C₁₂H₁₈N₂O₂ (P2₁/c, No. 14) by ML-r2SCAN+rVV10 → electron effective mass 4.3 m_e